Rough figures, taken from calculations and perturbed at random.

Density functional theory with approximate r2SCAN puts the energy at the Si site in the sixth atomic layer of Si0.75Ge0.25 relative to the main interface site for Al substituting for Ge or Si at the Si/Si0.75Ge0.25(001) interface (2D concentration of 1.66×10¹⁴ atoms per cm²) (remark: the alloy is an ordered stand-in) at about -0.02 eV.
At the approximate HSE06 level, the energy of the substitutional solute deep inside the Ge region, relative to the primary interface site for Mg replacing Ge or Si at the interface between Ge and the Si(110) substrate (2D concentration of 1.59×10¹⁴ atoms per cm²) is about -0.06 eV.
The approximate HSE06 prediction for the E_rel (Ge site, Si0.75Ge0.25 interior, main interface site = 0) of Sb substituting for Ge or Si at the Si0.75Ge0.25/Si(110) heterointerface (2D concentration of 1.19×10¹⁴ atoms per cm²) (remark: the alloy is an ordered stand-in) is 0.0 eV.
For Al in place of Ge or Si at the interface of Si0.75Ge0.25 on Si(110) (1.19×10¹⁴ per cm²) (remark: the alloy is an ordered stand-in), the substitutional impurity energy in the fifth atomic plane of silicon, referenced to the principal interfacial site expected from approximate r2SCAN is about 0.1 eV.
With the approximate r2SCAN functional, the E_rel (In site, InP interior, main interface site = 0) for Fe in place of Ga or In at the interface of In0.5Ga0.5As on InP(001) (1.43×10¹⁴ per cm²) works out to 0.04 eV.
Next is Tl substituting for Ge or Si at the Si/Si0.75Ge0.25(001) interface (2D concentration of 1.66×10¹⁴ atoms per cm²) (remark: the alloy is an ordered stand-in), where approximate r2SCAN puts the ΔE vs. main interface site (Si site, Si0.75Ge0.25 atomic layer 1) at 0.08 eV.
For Zn substituting for Al, Ga or In at the In0.5Al0.5P/In0.5Ga0.5P(001) interface (2D concentration of 1.55×10¹⁴ atoms per cm²), approximate HSE06 gives the energy on the Ga site in the fourth atomic layer of In0.5Ga0.5P relative to the main interface site as 0.04 eV.
Turning to a substitutional Mn impurity (Ga or In site) at the In0.25Ga0.75As/GaAs(001) interface (2D concentration of 1.56×10¹⁴ atoms per cm²), the approximate r2SCAN ΔE vs. main interface site (Ga site, GaAs atomic layer 1) amounts to 0.23 eV.
As for a substitutional B impurity (Al or In site) at the In0.5Al0.5As/InP(001) interface (2D concentration of 1.43×10¹⁴ atoms per cm²), the E_rel (Al site, In0.5Al0.5As interior, main interface site = 0) with approximate HSE06 comes out at 0.2 eV.
Result for a substitutional Sc impurity (Ga or In site) at the In0.5Ga0.5P/GaAs(001) interface (2D concentration of 1.56×10¹⁴ atoms per cm²), approximate r2SCAN level, E_rel (Ga site, In0.5Ga0.5P interior, main interface site = 0): -0.1 eV.
